Estimates, from a fitted model

# ML-estimated atomic volume Ω [Å³ per atom]; ML-estimated formation enthalpy [eV atom⁻¹]
Sr2BiSbO6: 14.64 -2.3
Al4GaSbS9: 22.9 -1.1
Gd4B4Cl5: 19.42 -1.6
Ca2.9In1.1Bi3: 31.3 -0.71
Sb0.95Al0.05: 30.3 -0.03
Eu3Cu2Sb4Zn2: 25.3 -0.72
Cs13Nb2Si6As10: 34.9 -0.54
Ca2HfTiN4: 13.56 -1.6